Surrogate-model predictions

| formula | case | functional | remark | result |
|---|---|---|---|---|
| 4H-SiC | Be on the Si site paired with Li in place of one Si atom | ML-predicted HSE06 | - | binding energy (positive if they attract) (Be_Si(-1) + Li_Si(0) → Be_Si–Li_Si(-1)) 0.63 eV |
| SnO | Cr(i) in the +3 charge state, tetragonal | surrogate HSE06 | - | migration energy 0.97 eV |
| zircon (ZrSiO4) | nearest-neighbor pair of Ta on the Zr site and Ga replacing an O atom | ML-HSE06 | - | reaction energy gain for Ga_O(-1) + Ta_Zr(+1) → Ga_O–Ta_Zr(0) 1.3 eV |
| monoclinic HfO2 | one Co atom in an interstitial position in the first coordination shell of a single K interstitial | ML-HSE06 | shallow levels aren't counted | transition level above valence band (+2/+1) 3.9 eV |